Machine-learning estimates, not calculations

Compound & Method & Remark & Work of separation [J/m²] \\
\hline
NiAl(110) coating on Co-terminated CoSi(111) & estimated r2SCAN+rVV10 & this method has passed no lab check, and failed one on pairs that react & 3 \\
Mg(0001) coating on ReB$_2$(10$\bar{1}$0) & estimated r2SCAN+rVV10 & this method has passed no lab check, and failed one on pairs that react & 3.1 \\
P6/mmm YB$_2$(10$\bar{1}$0)/P4$_2$/mnm MgF$_2$(110) interface & estimated r2SCAN+rVV10 & this method failed a lab check: work of separation & 1.5 \\
Cmcm CrB(010)/Fm$\bar{3}$m HoS(100) interface & estimated r2SCAN+rVV10 & - & 2.5 \\
I$\bar{4}$2d MgSiAs$_2$(101)/Im$\bar{3}$ IrAs$_3$(100) interface & estimated r2SCAN+rVV10 & - & 1.3 \\
Fm-3m Cu(110) on Fd-3m HfMo2(110) & estimated r2SCAN+rVV10 & - & 3.9 \\
Pm$\bar{3}$m MgPd(110)/F$\bar{4}$3m ZrCoBi(110) interface & estimated r2SCAN+rVV10 & this method failed a lab check: work of separation & 2.5 \\
Pnma Sb$_2$Se$_3$(101)/F$\bar{4}$3m ZnS(110) interface & estimated r2SCAN+rVV10 & - & 0.3 \\
Pm$\bar{3}$m Ni$_3$Ge(100)/P6$_3$/mmc Cr$_2$AlC(0001) interface & estimated r2SCAN+rVV10 & - & 5.8 \\
P6$_3$/mmc Mo$_2$GaC(0001)/P4/mmm FePt(001) interface & estimated r2SCAN+rVV10 & - & 5.5 \\
P4$_1$2$_1$2 SiO$_2$(001)/Pnnm OsSb$_2$(101) interface & estimated r2SCAN+rVV10 & - & 1.8 \\
Pm$\bar{3}$n W(110)/F$\bar{4}$3m GaSb(110) interface & estimated r2SCAN+rVV10 & this method failed a lab check: work of separation & 2.6 \\
F$\bar{4}$3m BeS(111)B/Pnma SrY$_2$O$_4$(100) interface & estimated r2SCAN+rVV10 & - & 1.3 \\
Rh(111) on S-ended Ti2SC(0001) (211 MAX structure) & estimated r2SCAN+rVV10 & this method has passed no lab check, and failed one on pairs that react & 2.3 \\
orthorhombic Si2CN4(100) on a cubic Tl2PtCl6(100) substrate & estimated r2SCAN+rVV10 & - & 0.4 \\
Pnnm Pd2B(010) on R-3m HgIn(11-20) & estimated r2SCAN+rVV10 & - & 2.3 \\